ZnB2Te2Se2 (space group P1) was studied in ML-r²SCAN and r²SCAN+rVV10, where its low-frequency dielectric constant equals 10.